Estimated by a model fitted to DFT

compound; symmetry; system; functional; E_bind for (Fe_Al-Nb_Al) (q = +1) from Fe_Al (q = 0) + Nb_Al (q = +1) (> 0 is attractive) [eV]
α-alumina; R3̄c, No. 167; pair made of niobium incorporated on the aluminum sublattice and iron incorporated on the aluminum sublattice; ML-predicted hybrid DFT (HSE06); 0.9